| formula | functional | remark | unrelaxed work of separation [J/m²] |
|---|---|---|---|
| OsNi electrode on Al2O3, with 4.5 interfacial O atoms per nm² | ML-r2SCAN | a learned potential made the glass | 1.86 |
| Rh3Be electrode on ZrO2 | ML-r2SCAN | a learned potential made the glass | 2.24 |
| AuV electrode on HfO2 | ML-r2SCAN | a learned potential made the glass | 1.92 |
| Ag3Zr on amorphous ZrO2 | ML-r2SCAN | a learned potential made the glass | 1.70 |
| SrPb electrode on SiO2 | ML-r2SCAN | a learned potential made the glass | 1.60 |
| crystalline Ti3Mo electrode on HfO2 | ML-r2SCAN | a learned potential made the glass | 4.04 |
| crystalline Pd electrode on HfO2 | ML-r2SCAN | a learned potential made the glass | 1.11 |
| crystalline Ru3W electrode on Al2O3 | ML-r2SCAN | a learned potential made the glass | 1.84 |
| CoLa electrode on SiO2 | ML-r2SCAN | a learned potential made the glass | 1.97 |
| largely disordered IrTi electrode on Al2O3, with 7 interfacial O atoms per nm² | ML-r2SCAN | a learned potential made the glass | 2.97 |
| crystalline Zr3Ta electrode on HfO2 | ML-r2SCAN | a learned potential made the glass | 3.87 |
| PtTl electrode on Al2O3 | ML-r2SCAN | a learned potential made the glass | 0.34 |
| Ir3Pb electrode on HfO2, with 2 interfacial O atoms per nm² | ML-r2SCAN | a learned potential made the glass | 1.37 |
| crystalline ScTiN2 on amorphous HfSiO4 with 4.5 O/nm² between them | ML-r2SCAN | a learned potential made the glass | 3.32 |
| Al3Ta on amorphous SiO2 | ML-r2SCAN | a learned potential made the glass | 0.75 |
| CdTa electrode on SiO2 | ML-r2SCAN | a learned potential made the glass | 0.33 |
| largely disordered CaMo on amorphous ZrO2 | ML-r2SCAN | a learned potential made the glass | 3.84 |
| crystalline RuWC2 electrode on HfO2, with 4.5 interfacial O atoms per nm² | ML-r2SCAN | a learned potential made the glass | 2.82 |
| crystalline Ti3TcC4 electrode on HfO2 | ML-r2SCAN | a learned potential made the glass | 1.45 |
| Zr3Sn electrode on HfO2, with 7 interfacial O atoms per nm² | ML-r2SCAN | a learned potential made the glass | 3.30 |
| BeMg on amorphous Al2O3 | ML-r2SCAN | a learned potential made the glass | 1.87 |
| largely disordered La on amorphous HfSiO4 with 4.5 O/nm² between them | ML-r2SCAN | a learned potential made the glass | 3.05 |
| Ti3Sc electrode on Al2O3 | ML-r2SCAN | a learned potential made the glass | 4.33 |
| largely disordered Ni3Zr electrode on SiO2 | ML-r2SCAN | a learned potential made the glass | 2.42 |